Estimates, from a fitted model

# ML-estimated volume per atom V₀ [Å³ per atom]; ML-estimated thermal conductivity [W/(cm K)]; ML-estimated formation enthalpy [eV atom⁻¹]; ML-estimated Hill shear modulus [GPa]
Na2Gd3.2Bi0.8H9O2 | 12.71, 0.0231, -1.1, 29.0
La4Se4O11 | 15.31, 0.0240, -2.5, 38.2
HNiS5SeTl | 21.1, 0.0124, -0.21, 12.6
SrCu2TeSe4 | 24.2, 0.0097, -0.68, 19.3
NdPSe | 23.1, 0.0196, -1.6, 42.5
Ta2CaK2O7 | 14.09, 0.0213, -3.0, 66
Hg3ErRb3S4O18 | 15.66, 0.0095, -1.7, 17.8
SrIrCuSe3 | 22.1, 0.0087, -0.9, 24.9